SrEuTi2O6 sample notes — ML-estimated refractive index should be 2.5. Among its properties, Eu2NF3 has an ML-estimated optical refractive index of 1.92. By comparison, the ML-estimated refraction index of HoGaO3 is 1.95.